P4/mmm Ba2Nb5O9(001) on R-3m Tl2O(0001); ML-r²SCAN+rVV10 with HSE06 band edges (remark: this method failed a lab check); Schottky barrier height for electrons: -0.48 eV
Zr39Mn2Nb13W6 [C2/m], (13-3) surface; ML-DFT (r2SCAN); work function φ: 3.64 eV
MgP$_{6}$O$_{15}$ [P1]; ML-r²SCAN+U; predicted band gap: 5.58 eV
rhombohedral MnTiO$_{3}$(01$\bar{1}$2)/tetragonal Ca$_{3}$BN$_{3}$(110) heterostructure; ML-r²SCAN+rVV10 with HSE06 band edges; valence-band offset (MnTiO$_{3}$ minus Ca$_{3}$BN$_{3}$): -1.44 eV
Y2Hf2Cu2O [I4/mmm]; ML-DFT (r2SCAN); predicted band gap: 0.00 eV
K$_{4}$Y$_{3}$ScS$_{8}$ (potassium yttrium scandium sulfide) [R$\bar{3}$m]; ML-r²SCAN+rVV10 (remark: without LO-TO splitting); maximum zone-center phonon frequency (no LO-TO splitting): 311 cm^-1
ditin trioxide [R$\bar{3}$], H interstitial defect (H$_\text{i}$); an ML model of the study of a defect (r²SCAN+rVV10, against HSE06's band edges) (remark: further charges may be stable); defect formation energy at mid-gap under the most favorable growth conditions: 1.55 eV
HgZn3Te4 [I-42m]; ML-r²SCAN+rVV10; CBM effective mass: 0.093 m0
KLa$_{2}$CuSe$_{4}$ (potassium lanthanum copper selenide) [P4/m]; ML-r²SCAN and r²SCAN+rVV10; total (electronic + ionic) dielectric constant: 15.0
Ru$_{5}$Rh$_{7}$ intermetallic [R$\bar{3}$m]; ML-DFT (r2SCAN); predicted band gap: 0.00 eV
film of Hf$_{4}$CuSi$_{4}$ on H-terminated diamond(110); ML-r²SCAN with HSE06 band edges (remark: this method failed a lab check); Schottky barrier height for electrons: 4.91 eV
single-layer MoSe$_{2}$/CoSi$_{2}$(110); ML-r²SCAN+rVV10 with HSE06 band edges (remark: this method failed a lab check); Schottky barrier height for electrons: 0.68 eV